Predictions of a model fitted to DFT for possibly hypothetical materials.

When Ti4CoGe3RhO12 (P-1) is calculated with ML-r²SCAN+U, the shear modulus is 38.2 GPa. We ran ML-r²SCAN+rVV10 on phosphorene monolayer/Td-WTe₂ and found that its unrelaxed work of separation is 0.30 J/m². When the CaF₂ (110)/ZrS₂ (0001) heterointerface is calculated with ML-r²SCAN+rVV10 with HSE06 band edges, the valence offset (film less substrate) is -1.91 eV. We ran an ML model of the study of a defect (r²SCAN+rVV10, against HSE06's band edges) on an interstitial H atom (Hᵢ) in Bi₄SiSe₇ (P3̄m1) (remark: further charges may be stable) and found that its defect's formation energy in mid-gap, under the growth that favours it is 0.83 eV. When Sr₃ZrTi₃Ni₆O₁₇ (P2₁/c) is calculated with ML-HSE06, the predicted band gap is 3.93 eV. When 62.1SiO₂-24.1Al₂O₃-13.8Y₂O₃ glass (mol%) is calculated with an ML model of a learned potential, the density is 3.05 g/cm³. We ran an ML model of a dielectric-dependent hybrid + SOC on LaInO3/KNbO3 on PbSnO3(001) (remark: this method failed a lab check) and found that its electron barrier from the first layer into the second is -2.01 eV. When Bi₂Si₃O₈ (P2₁/c) is calculated with ML-r²SCAN0, the electronic permittivity is 3.34. When C₁₂H₁₈ClIrO (P1̄) is calculated with ML-r²SCAN+rVV10, the hole mass is 15.5 m_e. We ran ML-r²SCAN on Sc3Ta4B8Pd (P1) and found that its bulk modulus is 219 GPa. When amorphous SiO2/HfO2 with an oxide layer of 75% V and 25% Zr is calculated with ML-r²SCAN (remark: a learned potential made the glass; this method failed a lab check; the HfO2 is largely crystalline), the threshold shift is -0.192 V. We ran ML-r²SCAN+rVV10 on Cu₃Au (111) on a Sn-terminated orthorhombic perovskite-structured SrSnO₃ (010) substrate (remark: this method failed a lab check) and found that its work of separation is 1.50 J/m². When a Cr dopant on a Cu site (Cr_Cu) in CaYCuTeSe₂ (Cmcm) is calculated with ML-DD-RSH-CAM (remark: further charges may be stable), the transition level above valence band (+1/0) is 0.70 eV. When a Mo dopant on a Nb site (Mo_Nb) in niobium(V) oxide (C2/c) is calculated with ML-HSE06 (remark: further charges may be stable), the transition level above valence band (+1/0) is 3.02 eV. We ran ML-r²SCAN on the (10-17) surface of Sc4HfP4 (R-3m) and found that its work function is 3.68 eV. When interstitial H in Sc3AlO6 (R-3) is calculated with an ML model of the study of a defect (r²SCAN, against HSE06's band edges) (remark: further charges may be stable), the defect's formation energy in mid-gap, under the growth that favours it is 1.44 eV.